Crystal, Space group, System, Method, Remark, Result
crystalline Tl3YN4 on amorphous ZrO2, -, -, ML-r²SCAN, a learned potential made the glass; this method failed a lab check, eWF 4.11 eV
Y2CrRuO7, Imma, -, ML-r²SCAN+U, -, bulk modulus B0 196 GPa
melt-quenched amorphous Mg0.79Ge0.21O1.21, -, -, ML-r²SCAN+rVV10, a learned potential made the glass, energy of formation from the elements -2.60 eV atom⁻¹
Zr3Al4Ge6, R-3m, -, ML-r²SCAN, -, direction-averaged coefficient of linear thermal expansion (CLTE) at room temperature 10.2 ppm/°C
SrGa4(101) grown on Xe(100), -, -, ML-r²SCAN+rVV10, this method failed a lab check, W_sep 0.16 J m-2
Zr4YSb3Se12, "P21, monoclinic", -, ML-r²SCAN, -, bulk modulus B0 27.9 GPa
monolayer InSe on 1T-TaSe2, -, -, ML-r²SCAN+rVV10, -, unrelaxed interfacial cleavage energy 0.24 J m-2
La(001) on ThH2-type Pt2Si(112), -, -, ML-r²SCAN+rVV10, this method failed a lab check, W_sep 3.37 J m-2
melt-quenched amorphous Zr0.49Ti0.28Si0.23O2, -, -, ML-r²SCAN+rVV10, a learned potential made the glass, energy of formation from the elements -3.39 eV atom⁻¹
melt-quenched amorphous Hf0.35Ta0.35Ga0.3O2.025, -, -, ML-r²SCAN+rVV10, a learned potential made the glass, energy of formation from the elements -3.01 eV atom⁻¹
Pt4Cu9Co3Sr12, "P3m1, trigonal", -, ML-r²SCAN+rVV10, -, ħω_p 1.91 eV
AlMgCa3, "Cmcm, orthorhombic", (0 0 1) face, "ML-BEEF-vdW, on RPBE's structures", -, BEEF-vdW-computed energy of adsorption for CO -1.43 eV
"melt-quenched amorphous AlSiOxNy (Al:Si = 51:49, O:N = 80:20)", -, -, an ML model of a learned potential, -, specific mass 2.71 g/cm³
Ge7Sn/a-La0.6Ca0.4O1.3 interface, -, -, ML-r²SCAN with hybrid band edges, a learned potential made the glass; this method failed a lab check, conduction band discontinuity ΔEc (positive if higher in La0.6Ca0.4O1.3) 2.93 eV
melt-quenched amorphous Hf0.58Y0.42O1.79, -, -, ML-r²SCAN with HSE06's shift, a learned potential made the glass; this method failed a lab check, estimated Tauc optical gap 5.49 eV
TaNb6Pt, Pm-3, (210) surface, ML-r²SCAN, -, surface energy σ 2.61 J m-2